Learned estimates of DFT results for possibly hypothetical materials (not first-principles results):

[ML-r2SCAN] ordered inverse spinel Zn2TiO4, at 300 kelvin: isotopically pure lattice thermal conductivity = 5.4 W/(m K)
[ML-r2SCAN] ordered In0.125Ga0.875Sb0.5P0.5 in I-42d, at 300 kelvin: isotopically pure lattice thermal conductivity = 17.9 W/(m K)
[ML-r2SCAN+U] ordered PaCoSn0.4Ge0.6O6 in Fdd2, at 300 kelvin: isotopically pure lattice thermal conductivity = 4.7 W/(m K)
[ML-r2SCAN] RuTaO5 in P2/m, at 300 kelvin: isotopically pure lattice thermal conductivity = 11.9 W/(m K)